{"compound": "BaRuV2O8 (0001)", "space_group": "P-3, #147", "method": "ML-r²SCAN", "tensile surface stress averaged over directions [N/m]": -0.07}
{"compound": "Ga7As3O18", "space_group": "P2/m", "system": "(001) surface", "method": "ML-r²SCAN", "tensile surface stress averaged over directions [N/m]": 0.87}
{"compound": "Y3Au2Ir2PdZn (010)", "space_group": "Amm2, #38", "method": "ML-r²SCAN", "tensile surface stress averaged over directions [N/m]": 1.16}
{"compound": "Y3CuNi2Ge3", "space_group": "I4mm", "system": "(112) surface", "method": "ML-r²SCAN", "tensile surface stress averaged over directions [N/m]": 1.02}
{"compound": "K2PdSe8O26", "space_group": "P-1", "system": "(-111) surface", "method": "ML-r²SCAN", "tensile surface stress averaged over directions [N/m]": 0.13}
{"compound": "Sn3Te4 (0001)", "space_group": "R-3m, #166", "method": "ML-r2SCAN+rVV10", "tensile surface stress averaged over directions [N/m]": 0.22}
{"compound": "Y4SiTe3", "space_group": "P2/c", "system": "(010) surface", "method": "ML-r²SCAN", "tensile surface stress averaged over directions [N/m]": 1.24}
{"compound": "SrIrAl4Y2 (10-11)", "space_group": "R-3m, #166", "method": "ML-r²SCAN", "tensile surface stress averaged over directions [N/m]": 0.98}
{"compound": "TmPt2Te (111)", "space_group": "Fm-3m, #225", "method": "ML-r²SCAN", "tensile surface stress averaged over directions [N/m]": 2.01}
{"compound": "U3Ge3Cl2 (100)", "space_group": "C2/m, #12", "method": "ML-r2SCAN+rVV10", "tensile surface stress averaged over directions [N/m]": 0.37}
{"compound": "MnRhZrO5 (11-1)", "space_group": "P2_1/c, #14", "method": "ML-r²SCAN", "tensile surface stress averaged over directions [N/m]": 1.77}
{"compound": "CaAg (111)", "space_group": "Pm-3m, #221", "method": "ML-r²SCAN", "tensile surface stress averaged over directions [N/m]": 0.62}
{"compound": "Cu2LiSiSe3S", "space_group": "Cm", "system": "(010) surface", "method": "ML-r²SCAN", "tensile surface stress averaged over directions [N/m]": 0.07}
{"compound": "Pd5SnAs (112)", "space_group": "P4/mmm, #123", "method": "ML-r²SCAN", "tensile surface stress averaged over directions [N/m]": 2.16}
{"compound": "pentamagnesium digallide (Mg5Ga2)", "space_group": "Ibam, #72", "system": "(110) slab", "method": "ML-r²SCAN", "tensile surface stress averaged over directions [N/m]": 0.81}
{"compound": "MgZn (210)", "space_group": "Pmma, #51", "method": "ML-r²SCAN", "tensile surface stress averaged over directions [N/m]": 1.54}